compound  space group  method  predicted blueshift of the absorption onset from the bandgap [eV]
ordered Ag2RhI2.5Br2.5  #71  ML-r2SCAN shifted to the HSE06 gap  0.32